Estimates, from a fitted model

For each compound: ML-estimated ionization energy [eV]; ML-estimated Debye characteristic temperature [kelvin]; ML-estimated bulk modulus [GPa]; ML-estimated highest phonon frequency [cm^-1]; ML-estimated atomic volume [Å³]
I3N = 6.05, 100, 8, 793, 36.8
In2AgAsSe5 = 5.82, 180, 33, 250, 25.6
KAlSe2 (potassium aluminum selenide) = 5.82, 190, 22, 406, 28.3
Pb2Se3 (lead selenide) = 5.12, 150, 39, 197, 27.6
Li0.02Na0.98K2Sb (lithium sodium potassium antimonide) = 2.63, 200, 17, 202, 36.7
Sr3AsCl3 = 4.67, 260, 34, 203, 31.0
CuIn0.96Bi0.04Se2 = 5.61, 220, 56, 213, 24.4
CH6NGeCl3 [Pm-3m] = 7.18, 220, 11, 2794, 14.15
PtAsSe3 = 5.71, 190, 33, 270, 22.8
Sr8Cd(GaN2)6 = 3.76, 380, 100, 671, 15.75
CaSr2CF2 = 2.85, 350, 57, 506, 19.77
NiAsS3 = 6.21, 250, 34, 435, 18.82
Sr2MgP2 = 3.79, 320, 47, 318, 26.8
GeCl2 = 7.17, 180, 19, 310, 26.0
Sn2SeS = 4.91, 200, 37, 253, 25.4
In3S5 (indium sulfide) = 6.86, 250, 59, 370, 23.1
YSi6O9 = 6.76, 540, 90, 1093, 13.98
CsRb2P (cesium rubidium phosphide) [Fm-3m] = 1.76, 130, 17, 138, 37.7
Te3PPd = 5.15, 160, 31, 423, 27.3
HSr3SI2N = 5.21, 190, 31, 1341, 27.4
Si3I4OF = 5.92, 130, 11, 955, 33.0
WBr4O [P21/c] = 7.25, 130, 15, 741, 27.5
BaBe2P2 (barium beryllium phosphide) = 3.88, 430, 66, 562, 18.29
Li6MgCr2PdBr16 = 6.82, 180, 20, 356, 24.9